Values estimated by a neural network for materials that may not exist (not simulated directly).

Within ML-r²SCAN+rVV10, YBi7Se6 (space group R-3m) is found to have a mean interband ε2 from 800 to 2500 nm of 14.5.